Formula, Space group, System, Method, Remark, Result
La5Co2Zn, No. 140, -, ML-r2SCAN, -, E_f -0.05 eV/atom
Na2Te6O4Cl2·4H2O, P-1, -, ML-HSE06, -, estimated energy gap 3.82 eV
non-crystalline Ge0.39Si0.39Bi0.22Ox, -, -, ML-r2SCAN+rVV10, a learned potential made the glass, formation energy per atom -2.16 eV/atom
KLi2BN2, I4/mmm, (101) surface, ML-r2SCAN+rVV10, -, ionization energy 2.56 eV
YSc2O4Cl, No. 123, -, ML-r2SCAN, without LO-TO splitting, highest phonon wavenumber at q = 0 (without LO–TO splitting) 644 1/cm
film of VRh3(110) on Si2N2O(110), -, -, ML-r2SCAN+rVV10 with HSE06 band edges, this method failed a lab check, electron Schottky barrier 3.89 eV
GaAs(001)–V2H interface, -, -, ML-r2SCAN, -, areal energy density of the interface 0.84 J m⁻²
platinum (Pt), -, dilute limit of Ag doping, ML-r2SCAN, -, impurity solution energy relative to its pure element 0.06 eV
BaO(100) covered by Nb3Te(110), -, -, ML-r2SCAN+rVV10, this method failed a lab check, work of separation 1.72 J m⁻²
monazite-type LaPO4(010) with a Tl(0001) overlayer, -, -, ML-r2SCAN+rVV10, this method failed a lab check, work of separation 0.36 J m⁻²
crystalline Nb3ZrN4 on amorphous ZrO2, -, -, ML-r2SCAN, a learned potential made the glass, unrelaxed W_sep 2.32 J m⁻²
amorphous Fe69Si18W13 oxide, -, -, ML-r2SCAN+rVV10, a learned potential made the glass, formation energy per atom -2.30 eV/atom
amorphous Al0.8Si0.2O1.37Br0.15 gate dielectric on 4H-SiC, -, -, ML-r2SCAN with hybrid band edges, a learned potential made the glass; this method failed a lab check, "conduction band offset (CBO, the insulator relative to the semiconductor) 1.23 eV"
rock salt-type LiF(001) with a K(110) overlayer, -, -, ML-r2SCAN+rVV10, this method failed a lab check, work of separation 0.19 J m⁻²
Ra4AcLaSb2O12, C2/c, "(20-1) surface, from the bulk band edges", ML-r2SCAN, -, ionization energy 3.83 eV
InAlP (In fraction 0.9375)/InGaAs (In fraction 0.625) heterojunction grown on In0.5625Ga0.4375As(001), -, -, ML-HSE06+SOC, this method failed a lab check, conduction band lineup (second layer measured from the first layer) -0.47 eV
Ba3Sc2O5Se, No. 123, "(212)-oriented surface, from the bulk band edges", ML-r2SCAN, -, ionization energy 3.06 eV
Y4Sc17Ag7S15, Fm-3m, -, ML-HSE06, -, estimated energy gap 0.00 eV
ZnPoBr6, No. 2, -, ML-r2SCAN+U+rVV10, -, hole mass 2.52 mₑ
amorphous Si77Sc23 oxynitride with 12% N, -, -, an ML model of a learned potential, -, volumetric mass density 2.60 g/cm3
Ba2Li2ReO7, No. 99, -, ML-r2SCAN, without LO-TO splitting, highest phonon wavenumber at q = 0 (without LO–TO splitting) 849 1/cm
ZnSeTe (Te fraction 0.5)/Zn0.3125Cd0.5625Mg0.125S heterojunction grown on ZnSe(001), -, -, ML-HSE06+SOC, this method failed a lab check, valence band lineup (first layer measured from the second layer) 1.45 eV
NaPbB5O9, P21/c, Gd on Na's site, ML-HSE06, further charges may be stable; 4f levels left out, (+/0) level relative to the valence band maximum 4.96 eV
Sb2TeSe2, No. 165, -, "ML-HSE06 with spin-orbit coupling where it matters, averaged at 300 K, over all directions", -, HSE06 mean hole effective mass m_h* 0.209 mₑ